{"compound": "MgIn2SnN4", "space_group": "I-42m", "system": "(103) facet", "method": "ML-DFT (r2SCAN)", "VBM depth below vacuum [eV]": 4.98}
{"compound": "Sr2UAs3", "space_group": "C2/m", "system": "(10-1) facet", "method": "ML-DFT (r2SCAN)", "VBM depth below vacuum [eV]": 3.90}